* amorphous SiO2/HfO2 gate stack with 75% Dy–25% Ti oxide dipole layer: ML-r²SCAN (remark: a learned potential made the glass; this method failed a lab check; the HfO2 is largely crystalline) Vt shift -0.279 V
* K2LaBiO4 in P2/m: ML-r2SCAN0 low-frequency dielectric constant 30.4
* Al0.58La0.42O1.036N0.309 glass: ML-r2SCAN+rVV10 (remark: a learned potential made the glass) formation energy E_f -2.96 eV atom⁻¹
* cubic LaPb3(100) on a cubic AlSb(110) substrate, lattice match 2: ML-r2SCAN+rVV10 (remark: this method failed a lab check) separation work 1.00 J m-2